Estimates, from a fitted model

Columns: ML-estimated a lattice parameter [angstroms]; ML-estimated atomic volume [Å³]; ML-estimated thermal conductivity [W/(m K)]; ML-estimated T_m [K]; ML-estimated bulk modulus [GPa]
CuCo2S3.68Se0.32 [#227], 9.39 15.3 5.00 1300 115
Sr2CrN3FeAs [#129], 4.034 15.3 3.96 1600 98
GeAu1.2Hg0.8 [Fd-3m], 8.32 19.7 19.9 640 89
Li10Ga6P3 [#136], 6.44 15.7 10.3 990 43.8
Sr5B3F19 [#108], 8.18 13.7 1.78 980 49.9
CaRhIn5 [P4/mmm], 4.630 23 49.6 1200 67
CsCl-type YbRh, 3.499 18.6 38.0 1700 117
NiHg(ClCN)4 [I-4], 11.39 21 1.69 490 13.0